Read every value below as a machine-learned estimate of what the stated method would give, not as a calculation or measurement. Some random noise has been added.

At the surrogate r²SCAN level, the segregation energy (minimum dopant energy over interface sites minus its energy within the semiconductor) for an interstitial C atom at the plane of contact between TiB (relaxed from COD 9008946) and Si(110) (remark: an idealized interface) is about -3.37 eV.
Our surrogate r²SCAN estimate of the energy of segregation (dopant at the optimal interface site minus dopant in the semiconductor) for an interstitial Cl atom at the interface of a-Al2Ti2O7 on Si(100) (remark: an idealized interface; a learned potential made the glass) is about -4.98 eV.
This section concerns Sc at an interstitial site where TaRu meets Si(111) (remark: an idealized interface), whose interfacial segregation energy in surrogate r²SCAN is -3.3 eV.
The value we adopt for the surrogate r²SCAN segregation energy (dopant energy at the best interface site minus that inside the semiconductor) of Ge occupying one Si site where ZrAs meets Si(111) (remark: an idealized interface) is -0.06 eV.
Using surrogate r²SCAN, we find that the interfacial dopant segregation energy for one Zn atom in place of a host Si atom located at the SiGe(100)/Lu boundary (remark: an idealized interface) is -0.7 eV.
Surrogate r²SCAN | one Zn atom in place of a host Si atom in the interfacial region of NiGe/Si(110) (remark: an idealized interface) | minimum segregation energy (interface minus semiconductor interior, at the most favourable site) | -1.8 eV
The value we adopt for the surrogate r²SCAN segregation energy per atom (most stable interface position minus a position inside the semiconductor) of Te on the Si sublattice sitting between the Hf2Pd (relaxed from COD 1522586) film and the Si(100) surface (remark: an idealized interface) is -2.2 eV.
Note that the surrogate r²SCAN segregation energy for an extra Mo atom between lattice sites at the junction of V (bcc) and Si(110) (remark: an idealized interface) is -2.54 eV.
The predicted dopant segregation energy (positive if the dopant prefers the semiconductor interior to every interface site) for a substitutional B atom at the plane of contact between CaGe and Ge(110) (remark: an idealized interface), using surrogate r²SCAN, is -0.2 eV.
Our surrogate r²SCAN estimate of the segregation energy (dopant energy at the best interface site minus that inside the semiconductor) for the Na interstitial sitting between the a-Y2O3 film and the Si(100) surface (remark: an idealized interface; a learned potential made the glass) is about -2.02 eV.
Surrogate r²SCAN puts the interfacial segregation energy (energy at the preferred interface site, taking the semiconductor interior as zero) for TiAl (L10) on Ge(111) with the Na_i defect at the interface (remark: an idealized interface) at -0.9 eV.
When a substitutional Sn atom sitting between the Cr3Ge film and the SiGe(100) surface (remark: an idealized interface) is treated with surrogate r²SCAN, the segregation energy (dopant energy at the best interface site minus that inside the semiconductor) is -0.3 eV.
